compound & symmetry & functional & incompressibility [GPa] \\
\hline
Zn2LaTaN4 & Pmn21 & ML-r2SCAN meta-GGA & 132 \\